Machine-learning estimates, not calculations

[surrogate HSE06] InGaZnO4 [P2/m, No. 10], complex of a Fe interstitial and substitutional Ta on the In site, chemically ordered alloy: binding energy for Ta(In)[+2] + Fe(i)[+1] ⇌ (Ta(In)–Fe(i))[+3] (positive if bound) = -0.69 eV
[ML-HSE06] 4H-SiC [P6_3mc, No. 186], complex of substitutional Ge on the C site and substitutional As on the Si site: binding energy for As(Si)[+1] + Ge(C)[0] ⇌ (As(Si)–Ge(C))[+1] (positive if bound) = 0.26 eV
[estimated HSE06] diamond cubic Si [Fd-3m], Ag on Si's site next to Te on Si's site: binding energy for Ag(Si)[-1] + Te(Si)[+1] ⇌ (Ag(Si)–Te(Si))[0] (positive if bound) = 2.06 eV
[ML-HSE06] Ge, complex of substitutional Te and substitutional Bi: binding energy for Bi(Ge)[+1] + Te(Ge)[+2] + 2 e⁻ ⇌ (Bi(Ge)–Te(Ge))[+1] (positive if bound) = 0.33 eV
[ML-estimated HSE06] baddeleyite (ZrO2), complex of substitutional Si on the Zr site and substitutional C on the Zr site: binding energy for C(Zr)[-2] + Si(Zr)[0] ⇌ (C(Zr)–Si(Zr))[-2] (positive if bound) = 1 eV
[ML-HSE06] alpha-quartz SiO2, complex of substitutional Y on the Si site and substitutional Al on the Si site: binding energy for neutral defects (positive if bound) = 1.17 eV
[ML-estimated HSE06] HfO2 [Pca21], interstitial H next to interstitial Mn: binding energy for H(i)[-1] + Mn(i)[+1] ⇌ (H(i)–Mn(i))[0] (positive if bound) = 0.84 eV
[ML-predicted HSE06] wurtzite AlN [P63mc], Ge on Al's site next to Lu on Al's site: binding energy for Ge(Al)[-1] + Lu(Al)[0] ⇌ (Ge(Al)–Lu(Al))[-1] (positive if bound) = 0.43 eV
[ML-HSE06] beta-Ga2O3 [C2/m], Be on Ga's site next to Sc on Ga's site: binding energy for Fermi level at the host's own trapped hole's level (positive if bound) = 0.15 eV
[estimated HSE06] GaN, complex of substitutional S on the N site and substitutional Mn on the Ga site: binding energy for Fermi level in the middle of the gap (positive if bound) = 0.85 eV
[surrogate HSE06] cubic Y2O3 [Ia-3, No. 206], complex of a vanadium interstitial and a native O interstitial: binding energy for O(i)[0] + vanadium(i)[+3] ⇌ (O(i)–vanadium(i))[+3] (positive if bound) = 0.33 eV
[ML-predicted HSE06] alpha-Al2O3 [R-3c, No. 167], complex of a H interstitial and substitutional Sn on the Al site: binding energy for Fermi level at the valence band maximum (positive if bound) = -0.33 eV
[ML-estimated HSE06] ZnO, complex of substitutional Si on the Zn site and substitutional Cl on the O site: binding energy for neutral defects (positive if bound) = -1.72 eV
[ML-predicted HSE06] molybdenite (MoS2) [P6_3/mmc, No. 194], complex of substitutional Zn on the Mo site and a S-on-Mo antisite: binding energy for S(Mo)[-1] + Zn(Mo)[-2] ⇌ (S(Mo)–Zn(Mo))[-3] (positive if bound) = 0.18 eV
[ML-predicted HSE06] zinc-blende Si0.5Ge0.5, complex of a Na interstitial and substitutional S on the Si site, chemically ordered alloy: binding energy for neutral defects (positive if bound) = 0.6 eV
[ML-predicted HSE06] cassiterite (SnO2), complex of a Mn interstitial and substitutional B on the Sn site: binding energy for B(Sn)[-1] + Mn(i)[+2] ⇌ (B(Sn)–Mn(i))[+1] (positive if bound) = 2.36 eV
[estimated HSE06] GaAs, complex of a F interstitial and substitutional F on the As site: binding energy for F(As)[+2] + F(i)[-1] ⇌ (F(As)–F(i))[+1] (positive if bound) = 2.09 eV
[ML-estimated HSE06] zinc-blende GaP [F-43m], Cd on Ga's site next to Re on Ga's site: binding energy for Cd(Ga)[-1] + Re(Ga)[+2] ⇌ (Cd(Ga)–Re(Ga))[+1] (positive if bound) = 0.73 eV
[estimated HSE06] anatase TiO2, complex of a Cr interstitial and substitutional Al on the Ti site: binding energy for Al(Ti)[-1] + Cr(i)[+4] ⇌ (Al(Ti)–Cr(i))[+3] (positive if bound) = 0.97 eV
[ML-estimated HSE06] rutile GeO2 [P4_2/mnm, No. 136], complex of substitutional In on the Ge site and substitutional Fe on the Ge site: binding energy for Fe(Ge)[+1] + In(Ge)[0] ⇌ (Fe(Ge)–In(Ge))[+1] (positive if bound) = 0.87 eV
[ML-predicted HSE06] InP, complex of substitutional Zr on the In site and substitutional Ga on the P site: binding energy for neutral defects (positive if bound) = 1.16 eV